| compound | space group | case | functional | remark | result |
|---|---|---|---|---|---|
| Cr2SbI2 bilayer | - | - | ML-r2SCAN+rVV10 | this method failed a lab check | work of separation 0.273 J/m² |
| amorphous Hf93Zr7 oxynitride with 6% N | - | - | ML-r2SCAN+rVV10 | a learned potential made the glass | Young's modulus 154 GPa |
| SrSnS2 | R-3m, no. 166 | arsenic substituting for sulfur | ML-DD-RSH-CAM | further charges may be stable | transition level above valence band (0/-1) 0.28 eV |
| PtTi2N3 | P21/m | (10-2) surface | ML-r²SCAN | - | work function 4.79 eV |
| HgRhSiO4(OH) | Pnma | - | ML-r²SCAN | - | shear modulus 58 GPa |
| K4Ge12Sb3AsS20 | P2_1, no. 4 | - | ML-r2SCAN+rVV10 | - | energy of formation -0.53 eV/atom |
| Mg3NiPd2 | P4/mmm, no. 123 | (001) slab | ML-r²SCAN | - | surface energy 1.43 J/m2 |
| LaAg2Al5 | Immm | - | ML-r²SCAN | - | phonon-limited resistivity at 300 K 16.6 μΩ cm |
| HfTiCSb | P6_3mc, no. 186 | (10-10) slab | ML-r²SCAN | - | surface energy 1.35 J/m2 |
| ZnPtSi | Pnma, no. 62 | - | ML-r²SCAN | - | plasma frequency 5.37 eV |
| Sb2Al5 | P4/mbm, no. 127 | - | ML-r²SCAN | - | bulk modulus 63 GPa |
| SrTi2Bi2O | P4/mmm, no. 123 | - | ML-GGA-PBEsol | - | bulk modulus 69 GPa |
| Al6Ga9Ag10Sb2P9S17 | Pmm2, no. 25 | - | ML-HSE06+D3 | - | energy of formation -0.59 eV/atom |
| Ca2Pd4SbAs3 | P-4m2, no. 115 | - | ML-r²SCAN | - | bulk modulus 97 GPa |
| Cu2HgSiS4 (010)/MgSe (100) | - | - | ML-r2SCAN+rVV10 with HSE06 band edges | - | valence offset (film less substrate) -0.19 eV |
| amorphous Si0.8Be0.2O1.8 on InGaAs2 | - | - | ML-r2SCAN with hybrid band edges | a learned potential made the glass; this method failed a lab check | electron barrier 4.71 eV |
| C5H6BrClN4 | P2_1/m, no. 11 | - | ML-r2SCAN+rVV10 | without LO-TO splitting | top optical phonon 3275 cm-1 |
| In0.5Al0.125Ga0.375P/AlAs0.625Sb0.375 on In0.25Ga0.75As(001) | - | - | ML-HSE06 + spin-orbit coupling | this method failed a lab check | electron barrier from the first layer into the second 0.07 eV |
| copper aluminate (CuAl2O4) | I4_1/amd, no. 141 | (110) slab | ML-r²SCAN | - | ionization energy 5.94 eV |
| C6H8Cl8N4Pt | Pnnm, no. 58 | - | ML-r2SCAN+rVV10 | - | mean lattice thermal conductivity with one isotope of each element at 300 K by the Boltzmann equation in r2SCAN 0.88 W/(m K) |
| a-Mg0.66Al0.29Si0.05O1.195 | - | - | an ML model of a learned potential | - | density 2.89 g/cm³ |
| AgTiBr6 | P-1, no. 2 | - | ML-r2SCAN and HSE06 | - | electronic permittivity 5.53 |
| Pt3Sn(111) on WO3(−101) (monoclinic tungsten trioxide structure) | - | - | ML-r2SCAN+rVV10 | this method failed a lab check | work of separation 0.49 J/m² |
| CdTe (001) with a Nb3Ga overlayer | - | - | ML-r²SCAN | - | interface energy 0.64 J/m² |
| ZrZn11CuSi3Sn | Cmme | - | ML-r²SCAN | - | plasma frequency 4.11 eV |
| Hf2NaFe(CN)6 | P2_1/c, no. 14 | - | ML-r²SCAN | - | hole mass 4.6 m_e |
| PaTa2B3O12 | C2/c, no. 15 | (010) slab, from the bulk band edges | ML-r²SCAN | - | ionization energy 7.91 eV |
| LuPtGe | P6_3/mmc, no. 194 | - | ML-r²SCAN | - | bulk modulus 131 GPa |
| ZnSnIrPt3O12 | R-3m | - | ML-HSE | - | predicted band gap 0.36 eV |
| AlTe2F | I2_12_12_1, no. 24 | - | ML-HSE | - | predicted band gap 0.39 eV |
| CaCl2 (010)/ScAlN2 (010) [wurtzite (10-10)] | - | - | ML-r2SCAN+rVV10 with HSE06 band edges | - | valence offset (film less substrate) -2.33 eV |
| Ba2Ti2Fe3O10 | P4_12_12, no. 92 | - | ML-r2SCAN+U | - | bulk modulus 141 GPa |